Machine-learning estimates, not calculations

formula  functional  remark  work of separation [J/m²]
α2-Ti<sub>3</sub>Al(20-21) deposited on hexagonal vanadium diboride (10-12)  ML-r2SCAN+rVV10  -  4.84
cubic cesium hexafluorogermanate (111) deposited on hexagonal zinc oxide (10-10)  ML-r2SCAN+rVV10  -  0.53
P63/mmc Re(10-11) on P63/mmc VP(10-10)  ML-r2SCAN+rVV10  -  4.22
cubic LaPd<sub>3</sub>(111) deposited on cubic indium phosphide (110)  ML-r2SCAN+rVV10  this method failed a lab check: work of separation  1.65